a-AsTeSe (atomic ratio As:Te:Se = 15:24:61) / ML-r2SCAN (remark: a learned potential made the glass) / static k value 16.3
a-Hf17.7B13.9Ca6O62.3 / ML-r2SCAN (remark: a learned potential made the glass) / static k value 12.3
amorphous Mo55Ge28Mg17 oxide / ML-r2SCAN (remark: a learned potential made the glass) / static k value 9.6
a-Zn14.5W12Ga7.1Si1.8O64.7 / ML-r2SCAN (remark: a learned potential made the glass) / static k value 10.4
a-La13.2In10.8Y8.1Zr6.6O61.3 / ML-r2SCAN (remark: a learned potential made the glass) / static k value 21.3
a-La–Ga–O–N (25.6 at.% La, 15.7 at.% Ga, 52.3 at.% O and 6.5 at.% N) / ML-r2SCAN (remark: a learned potential made the glass) / static k value 21.7
a-Si14.3Hf10.2Sr8.3Ca4.9O62.3 / ML-r2SCAN (remark: a learned potential made the glass) / static k value 10.5
amorphous P46S44Mg10 oxide / ML-r2SCAN (remark: a learned potential made the glass) / static k value 5.40
amorphous SrTi alloy (atomic ratio Sr:Ti = 52:48, 2.717 g/cm3) / ML-r2SCAN (remark: a learned potential made the glass) / static k value 15.0
a-Zr15.8La9.7Nb8.1O66.4 / ML-r2SCAN (remark: a learned potential made the glass) / static k value 23.9
amorphous Sb38Ge17S45 / ML-r2SCAN (remark: a learned potential made the glass) / static k value 20.3
a-Hf30.18Ta1.99La1O66.83 / ML-r2SCAN (remark: a learned potential made the glass) / static k value 19.5
a-Al29.2La7Nb2.7O61.1 / ML-r2SCAN (remark: a learned potential made the glass) / static k value 12.8
a-Zr17.3Y7.6Hf5.2Ti4.5O65.4 / ML-r2SCAN (remark: a learned potential made the glass) / static k value 22.5
a-Al24.5B13.7La3.3O50.9N7.6 / ML-r2SCAN (remark: a learned potential made the glass) / static k value 8.7
a-Al33.5Ti8.9O36.9N20.7 / ML-r2SCAN (remark: a learned potential made the glass) / static k value 12.9
a-GeAsSeS (atomic ratio Ge:As:Se:S = 24:17:47:12) / ML-r2SCAN (remark: a learned potential made the glass) / static k value 9.3
a-Si35.2La4.3O27.8N32.7 / ML-r2SCAN (remark: a learned potential made the glass) / static k value 8.8
a-Si21.4B10P3.1O65.5 / ML-r2SCAN (remark: a learned potential made the glass) / static k value 3.74
a-Zn35.1Hf7.3In3.2O54.4 / ML-r2SCAN (remark: a learned potential made the glass) / static k value 14.6
a-Sn16.5Zn12.5Ga10.2O60.8 / ML-r2SCAN (remark: a learned potential made the glass) / static k value 13.9
a-Ta22Y15.9O28.6N33.5 / ML-r2SCAN (remark: a learned potential made the glass) / static k value 23.8
amorphous Si81Y11Al8 oxynitride with 22% N / ML-r2SCAN (remark: a learned potential made the glass) / static k value 6.52
a-Mg47.5Ba2.5O50 / ML-r2SCAN (remark: a learned potential made the glass) / static k value 10.4
a-In20Zn15.3Al4.7Si2.6O57.4 / ML-r2SCAN (remark: a learned potential made the glass) / static k value 13.5
a-Ti27Hf4.4Bi2.4O66.3 / ML-r2SCAN (remark: a learned potential made the glass) / static k value 30.1
a-GaSbSe (atomic ratio Ga:Sb:Se = 33:13:54) / ML-r2SCAN (remark: a learned potential made the glass) / static k value 15.6
a-Sn19.6In7.1Ga7.1Zr1.8O64.3 / ML-r2SCAN (remark: a learned potential made the glass) / static k value 14.8
a-Ta24.9La5.1O70 / ML-r2SCAN (remark: a learned potential made the glass) / static k value 19.5
a-Ga25.6In8Al6.4O60 / ML-r2SCAN (remark: a learned potential made the glass) / static k value 11.8
a-In11.5Bi10.4Si8.5Hf6.7O63 / ML-r2SCAN (remark: a learned potential made the glass) / static k value 16.3
a-Hf30.4Lu5.8Nb2.7O30.5N30.5 / ML-r2SCAN (remark: a learned potential made the glass) / static k value 24.5